Surrogate-model predictions

With estimated HSE06, we obtain for a nearest-neighbor pair of an extra, interstitial Li atom and a F_O substitution in baddeleyite-type HfO2 an energy gain upon F_O(+1) + Li_i(+1) → F_O–Li_i(+2) of -0.19 eV.
With ML-estimated HSE06, we obtain for the Cu_i-N_i complex in diamond-cubic Ge (Fd-3m) a binding energy (Fermi level at mid-gap) of 0.87 eV.
Calculations on substitutional aluminum on the gallium sublattice paired with cadmium in place of one indium atom in InGaZnO4 (P2/m) (an ordered alloy) with surrogate HSE06 yield a binding energy of the complex formed via Al_Ga(0) + Cd_In(+1) → Al_Ga–Cd_In(+1) of 0.04 eV.
With estimated HSE06, we obtain for interstitial Ni next to substitutional Lu on the Ti site in rutile TiO2 a neutral complex dissociation energy of 2.58 eV.
With ML-estimated HSE06, we obtain for Ba on Zr's site next to interstitial Li in monoclinic ZrO2 a binding energy (positive if they attract) (Ba_Zr(-2) + Li_i(+1) → Ba_Zr–Li_i(-1)) of 0.64 eV.
With estimated HSE06, we obtain for the Li_Al substitutional defect next to Si on the Al sublattice in alpha-Al2O3 a defect-pair binding energy for Li_Al(0) + Si_Al(+1) → Li_Al–Si_Al(+1) of 0.48 eV.
Calculations on a nearest-neighbor pair of an extra, interstitial Li atom and a Ta atom occupying a Ga site in wurtzite GaN with ML-predicted HSE06 yield a binding energy (positive if they attract) (Fermi level at the conduction band's bottom) of 0.28 eV.
With estimated HSE06, we obtain for Hf at a Zr site beside substitutional Ge on the Hf sublattice in Hf0.5Zr0.5O2 in hafnia's polar orthorhombic form, with Hf and Zr in alternate (001) planes a binding energy at E_F = the conduction band's bottom of 0.04 eV.